Task: estimate the ML-HSE06 result for K3Tl4Cd3Te8W3Cl21 (P21).
Answer: estimated energy band gap 1.43 eV